# ML estimates for materials that may not exist (not first-principles results)

K2Li2NpS4 (C2/m) by ML-r²SCAN+rVV10 → shear modulus 22.1 GPa